Estimates from a network trained on simulations for materials that may not exist (not simulated directly)

formula; method; remark; Young's modulus E [GPa]
amorphous C31N35Si34 at 3.053 g/cm³; ML-r²SCAN+rVV10; a learned potential made the glass; 290
a-(Y2O3)0.414(TiO2)0.376(Sc2O3)0.09(ZrO2)0.12; ML-r²SCAN+rVV10; a learned potential made the glass; 122
amorphous Ag30Se70; ML-r²SCAN+rVV10; a learned potential made the glass; 28.2
a-In18Si32Te50 (at.%); ML-r²SCAN+rVV10; a learned potential made the glass; 27.1